Estimates, from a fitted model

Columns: ML-estimated thermal conductivity k [W/(m K)]; ML-estimated enthalpy of formation [eV atom⁻¹]; ML-estimated Young's modulus [gigapascals]; ML-estimated Debye θ [K]; ML-estimated bulk modulus [GPa]
Ag2 Er1 S4 Sm1 is 0.70 -1.5 70 237 66
Ag4 Fe3 Ge2 O9 is 1.6 -1.2 71 286 98
CuFe1.8Sn0.2S4 is 2.9 -0.54 86 335 83
Eu1 Nd2 Se4 is 1.1 -2.2 77 222 64
Al2Si0.935H0.88O4.408F1.12 is 6.5 -3.2 222 774 128
Al1 S3 (P2<sub>1</sub>/m, No. 11) is 3.4 -0.9 48.8 325 27.7
FeGa<sub>0.2</sub>Si<sub>1.8</sub>HSe<sub>6</sub> is 1.6 -0.46 33.7 200 27.1
Ca1 O6 Si1 Te1 is 6.4 -2.4 168 546 121